According to ML-r²SCAN+rVV10, 1L-SnSe/graphite has a rigid work of separation of 0.35 J m⁻².
According to ML-r²SCAN+rVV10, monolayer MoSSe (Se side down) on MoSi2(110) has a rigid work of separation of 0.77 J m⁻².